Estimated by a model fitted to DFT

With ML-predicted HSE06, we obtain for Pd substituting for Ge in the first coordination shell of In at a site normally held by Si in zinc-blende SiGe in F-43m (an ordered alloy) (remark: shallow levels aren't counted) a transition level above valence band (-1/-2) of 1 eV. Calculations on Be on Ga's site next to C on P's site in zinc-blende GaP with ML-predicted HSE06 (remark: shallow levels aren't counted) yield a transition level above valence band (0/-1) of 0.04 eV. With ML-estimated HSE06, we obtain for the La_Al-Cu_i pair in α-Al2O3 (remark: shallow levels aren't counted) a transition level above valence band (+2/+1) of 2.81 eV. Calculations on the Pd interstitial with charge 0 in CaF2 in Fm-3m (fluorite-type) with ML-estimated r2SCAN yield a migration energy of 0.78 eV. With estimated HSE06, we obtain for a complex of Te in place of one Se atom and a V_W vacancy in bulk 2H-WSe2 an equilibrium binding energy at mid-gap of 0.58 eV. With estimated HSE06, we obtain for the Na-on-Mo substitution adjacent to one Zn atom in place of a host Mo atom in bulk 2H-MoS2 (remark: shallow levels aren't counted) a position of the -1/-2 level above the VBM of 0.74 eV. With estimated HSE06, we obtain for substitutional Ti on the Sc sublattice paired with a H atom at an interstitial site in bixbyite Sc2O3 (remark: shallow levels aren't counted) a +2/0 thermodynamic level (from VBM) of 3.35 eV. Calculations on the complex formed by a vanadium interstitial and an iron atom occupying an aluminum lattice site in wurtzite AlN with ML-predicted HSE yield an association energy (positive = bound) for (Fe_Al–vanadium_i)^-1 from Fe_Al^-1 + vanadium_i^0 of 1.18 eV. With ML-HSE06, we obtain for Ba on B's site next to Mg on B's site in cubic BAs a binding energy (positive if they attract) (Ba_B(-1) + Mg_B(-1) → Ba_B–Mg_B(-2)) of -0.06 eV. Calculations on the Ge_Ga substitutional defect next to the F-on-As substitution in CuAu-I ordered InGaAs2 in P-4m2 (an ordered alloy) with ML-estimated HSE06 (remark: shallow levels aren't counted) yield a +1/-1 ionization level above the VBM of 0.61 eV. With ML-predicted HSE06, we obtain for an interstitial O atom and Mg on the Zr sublattice on neighbouring sites in m-ZrO2 a pair binding energy (Mg_Zr(-2) + O_i(-2) → Mg_Zr–O_i(-4)) of -0.42 eV. With estimated HSE06, we obtain for the nearest-neighbour configuration of substitutional Zn on the Si site and one Te atom in place of a host N atom in beta-Si3N4 a neutral binding energy of 6.65 eV. With surrogate HSE06, we obtain for Pd interstitial in charge state +2 in zinc-blende AlAs a rate-limiting migration barrier of 0.73 eV. With surrogate HSE06, we obtain for a complex of one Ni atom in an interstitial position and the Fe-on-Ce substitution at nearest-neighbour separation in ceria (CeO2) in Fm-3m a binding energy (positive if they attract) (Fe_Ce(+1) + Ni_i(+4) → Fe_Ce–Ni_i(+5)) of 0.34 eV. Calculations on the W interstitial immediately neighbouring Mo substituting for W in bulk 2H-WS2 with ML-predicted HSE06 yield a binding energy (positive if they attract) (Fermi level at the valence band's top) of 0.14 eV. Calculations on F on Se moving with a neighbouring V_Se in charge state +3 in zinc-blende ZnSe with estimated r2SCAN yield a diffusion barrier of 1.49 eV. With estimated HSE06, we obtain for a complex of substitutional bismuth on the germanium sublattice and substitutional selenium on the germanium sublattice in germanium (remark: shallow levels aren't counted) a thermodynamic charge transition level (+3/+2) from the valence band of 0.11 eV. With ML-predicted HSE06, we obtain for C migration by the interstitial mechanism in HfO2 in P21/c (monoclinic, charge +2) a kinetic barrier to long-range diffusion of 1.43 eV. Calculations on the 1NN complex of one Na atom in an interstitial position with a single Co interstitial in B4 ZnO with ML-estimated HSE06 yield a pair binding energy for a Fermi level at the conduction band's bottom of -0.39 eV. Calculations on W in place of one Ge atom beside Lu in place of one Ge atom in rutile GeO2 with ML-estimated HSE06 yield a binding energy when E_F lies at the valence band's top of 0.42 eV. Calculations on a Mg_B substitution paired with phosphorus replacing a boron atom in cubic BN with ML-HSE06 yield a binding energy evaluated at mid-gap of 1.62 eV. With ML-HSE06, we obtain for the first-neighbour pair formed by As substituting for N and I substituting for N in wurtzite GaN a binding energy (positive if they attract) (As_N(0) + I_N(0) → As_N–I_N(0)) of 0.18 eV. With ML-HSE06, we obtain for fluorine substituting for phosphorus next to a hydrogen interstitial in zinc-blende InP a binding energy with the Fermi level at mid-gap of 0.97 eV. With ML-r2SCAN, we obtain for interstitial B diffusion in Cu2O in Pn-3m (cuprite, charge +3) an energy barrier for diffusion (excluding formation) of 0.9 eV.